Machine-learning estimates, not calculations

Pm-3m YbIn(100) on I-4 Zr3Te(100) | ML-estimated r2SCAN+rVV10 | work of separation 2.31 J m-2